Estimates, from a fitted model

Columns: ML-estimated room-temperature thermal conductivity [W/(m K)]; ML-estimated melting point [K]; ML-estimated θ_D [K]
Cs$_{8}$Zn$_{5}$B$_{6}$O$_{18}$: 1.58 1226 240
ScPdAs: 4.15 1713 324
Zr$_{0.72}$Ti$_{0.28}$CoSb: 11.9 1838 393
Nb$_{4}$GeS$_{4}$: 3.41 1788 354
Sr$_{3}$Sn$_{0.91}$Ag$_{2.09}$Se$_{8}$: 0.443 1113 191
RbY(WO$_{4}$)$_{2}$: 2.81 1593 315
In$_{3}$Ga$_{4}$Ag$_{3}$Se$_{12}$: 0.83 1133 198
CsFeAs: 2.93 1127 176
KGdW$_{1.8}$Mo$_{0.2}$O$_{8}$: 2.80 1456 305
Pb0.6Ba0.4F2: 0.99 1128 230
Ga1.85Al0.15Mn3O9: 5.9 1532 521
Cu2Ga0.03Ge0.97O3: 2.28 1168 336
Al0.7C0.3N: 12.1 1733 682
LiPrS$_{2}$: 1.73 1694 314
Sr3Sb2 (P-3m1): 1.46 1670 196
CsAsS$_{2}$ (P2$_{1}$/c): 0.96 732 143
Sr$_{4}$In$_{6}$O$_{13}$: 3.09 1957 378
KLiGe4O9: 2.75 1372 450
Li$_{6}$P$_{2}$PbO$_{9}$: 1.76 1254 486
As2Ag: 3.97 877 215
Sr$_{2}$Cu$_{2}$Si$_{3}$H$_{4}$O$_{12}$: 2.31 1314 452
SrMo6Se8: 1.43 1531 229
Sr$_{2}$Ca$_{2}$AlH$_{11}$: 2.56 1093 470
Ce0.64Sm0.36O1.915: 6.7 2684 436